- Ba5Rh2 (C2/c): ML-r2SCAN intrinsic resistivity at 300 K 132 micro-ohm cm